Learned estimates of DFT results for real and hypothetical materials

When amorphous SiO2/HfO2 with an oxide layer of 50% Lu and 50% Ti is calculated with ML-r2SCAN meta-GGA (remark: a learned potential made the glass; this method failed a lab check; the HfO2 is largely crystalline), the threshold shift is -0.091 V.
We ran ML-r2SCAN meta-GGA on the a-SiO₂/a-HfO₂ interface with BiO_x interlayer (Bi dose 10.9×10¹⁴ cm⁻²) (remark: a learned potential made the glass; this method failed a lab check; the HfO2 is largely crystalline) and found that its threshold shift is -0.719 V.
When the a-SiO₂/a-HfO₂ interface with BiO_x interlayer (Bi dose 3.6×10¹⁴ cm⁻²) is calculated with ML-r2SCAN meta-GGA (remark: a learned potential made the glass; this method failed a lab check; the HfO2 is largely crystalline), the threshold shift is -0.719 V.
When an amorphous SiO₂/HfO₂ gate stack with 75% Ti–25% Sr oxide dipole layer is calculated with ML-r2SCAN meta-GGA (remark: a learned potential made the glass; this method failed a lab check; the HfO2 is largely crystalline), the threshold shift is -0.395 V.
When an amorphous SiO₂/HfO₂ gate stack with 75% P–25% Ce oxide dipole layer is calculated with ML-r2SCAN meta-GGA (remark: a learned potential made the glass; this method failed a lab check; the HfO2 is largely crystalline), the threshold shift is -0.635 V.
When amorphous SiO2/HfO2 with an oxide layer of 50% Tb and 50% Ti is calculated with ML-r2SCAN meta-GGA (remark: a learned potential made the glass; this method failed a lab check; the HfO2 is largely crystalline), the threshold shift is -0.205 V.
When an amorphous SiO₂/HfO₂ gate stack with 75% Sn–25% Rb oxide dipole layer is calculated with ML-r2SCAN meta-GGA (remark: a learned potential made the glass; this method failed a lab check; the HfO2 is largely crystalline), the threshold shift is -0.588 V.
When an amorphous SiO₂/HfO₂ gate stack with 75% In–25% V oxide dipole layer is calculated with ML-r2SCAN meta-GGA (remark: a learned potential made the glass; this method failed a lab check; the HfO2 is largely crystalline), the threshold shift is -0.130 V.